Estimates, from a fitted model

compound | ML-estimated melting temperature T_m [K]
Cs<sub>3</sub>Se<sub>4</sub> (cesium selenide) 738
Sn<sub>2</sub>BiO<sub>2</sub>I<sub>3</sub> 755
NaTaS6 856
TaBr (R-3m) 1232
K3GdBr6 949
Bi2As 641
Sr<sub>13</sub>Al<sub>14</sub> intermetallic 1127
Zr5Bi3 1879